| formula | symmetry | system | functional | result |
|---|---|---|---|---|
| Ti₃C | Pbcn, orthorhombic | (0 1 0) surface | ML-r2SCAN | vacuum work function 3.31 eV |
| Ba2LaSbO6 | R-3 | - | ML-r2SCAN | mh 3.08 m0 |